## SrMg3SiN4 (space group I41/a, tetragonal), Al_{Si} center
ML-DFT-HSE06 results
remark: further charges may be stable
(0/−1) defect level above the top of the valence band: 0.5 eV

## bilayer MgGeS3
ML-r²SCAN+rVV10 results
remark: this method failed a lab check
interlayer separation energy: 0.23 J/m2

## Ga3AsO6F2 (space group P-31c, trigonal)
ML-rev-vdW-DF2 results
predicted electronic band gap: 2.2 eV

## amorphous As42Nb24Se34
ML-r²SCAN+rVV10 results
remark: a learned potential made the glass
elastic modulus: 39 GPa

## a-Co13Ge49Se21Te17
ML-DFT-HSE06 results
remark: a learned potential made the glass
predicted bandgap without tail states: 1.6 eV

## Mg5Te4S (space group Imm2, orthorhombic), Li_{Mg} center
ML-DD-RSH-CAM results
remark: further charges may be stable
(0/−1) defect level above the top of the valence band: 0.8 eV

## CdSiSb2 (space group Pna21, orthorhombic)
ML-DFT-r2SCAN results
bulk modulus B: 50 GPa

## a-SiO2/a-HfO2 (oxide layer: 75% Ca + 25% Ta)
ML-DFT-r2SCAN results
remark: a learned potential made the glass; this method failed a lab check; the HfO2 is largely crystalline
threshold voltage shift ΔVth: -0.70 V

## Ge2N3H (space group P-3)
ML-DFT-HSE06 results
predicted electronic band gap: 4.2 eV

## B (10-11) (R-3m) with a SrH2 (100) (Pnma) overlayer
ML-r²SCAN+rVV10 results
remark: this method failed a lab check
work of interfacial separation: 2.5 J/m2

## amorphous Si81N19 at 2.700 g/cm³
ML-r²SCAN+rVV10 results
remark: a learned potential made the glass
elastic modulus: 151 GPa

## BeNi(CN)4 (space group P42/mcm, tetragonal)
ML-DFT-r2SCAN results
high-frequency dielectric constant: 2.6

## a-Ca0.51B0.49O1.245
ML-r²SCAN with HSE06's shift results
remark: a learned potential made the glass; this method failed a lab check
predicted Tauc gap: 6.3 eV

## KO3 (space group I4/mcm, tetragonal)
ML-r²SCAN+U results
bulk modulus B: 23 GPa

## stack of two TaMoSe4 monolayers
ML-r²SCAN+rVV10 results
remark: this method failed a lab check
interlayer separation energy: 0.37 J/m2

## Ba0.5Pb0.5Ti0.75Ge0.25O3/SrSnO3 on AgSbO3(001)
an ML model of a dielectric-dependent hybrid + spin-orbit coupling results
remark: this method failed a lab check
barrier height for holes going from the first layer to the second layer: 1.6 eV